Estimated by a model fitted to DFT

I4/m Ta4N5(001) on P213 RuGe(100) / ML-predicted r²SCAN+rVV10 (remark: this method failed a lab check: work of separation) / work of separation 2.5 J/m2